# Learned estimates of DFT results for materials that may not exist (not calculations)

We ran ML-HSE06 on tetragonal K9Hg5TlTe5 (space group #82) and found that its estimated energy gap is 1.81 eV.
We ran ML-r2SCAN+rVV10 on Gd(OH)2Cl (space group Pnma) (remark: without LO-TO splitting) and found that its highest Γ-point phonon frequency is 3775 cm-1.
When the orthorhombic Co2PdZn8 (114) surface (space group #71) is calculated with ML-r²SCAN, the surface energy σ is 1.23 J/m2.
We ran ML-r2SCAN+rVV10 on P63/mmc ScTe(10-11) on F-43m GaAs(110) (remark: this method failed a lab check) and found that its W_sep is 1.32 J/m2.
When the rhombohedral LiTaSe2 (11-20) surface (space group #160) is calculated with ML-r2SCAN+rVV10, the surface energy σ is 1.22 J/m2.
We ran ML-r²SCAN on rhombohedral Al2Co3ZnCuTe (space group #166) and found that its estimated energy gap is 0.00 eV.
When triclinic C10H8I3N2Bi (space group #2) is calculated with ML-r2SCAN+rVV10, the bulk modulus B0 is 12.7 GPa.
When a dilute Ru solute in Mn (space group I-43m) is calculated with ML-r²SCAN, the solution enthalpy referenced to the pure solute element is -0.70 eV.
When the interface of KTaxSb1−xO3 (x = 0.25) with Sr0.5Pb0.5Zr0.5Hf0.5O3 on KTaO3(001) is calculated with an ML model of a dielectric-dependent hybrid with spin–orbit coupling (remark: this method failed a lab check), the conduction band lineup (Sr0.5Pb0.5Zr0.5Hf0.5O3 measured from KTa0.25Sb0.75O3) is 2.65 eV.
When trigonal Fr2Te9Pd2Pt4 (space group #144) is calculated with ML-HSE06, the estimated energy gap is 0.70 eV.
We ran ML-r2SCAN+rVV10 on rhombohedral RbTlGa2F8 (space group #148) and found that its average electron effective mass is 0.79 m0.
When the monoclinic K2Li2PaSe4 (10-1) surface (space group #12) is calculated with ML-r2SCAN+rVV10, the surface energy σ is 0.43 J/m2.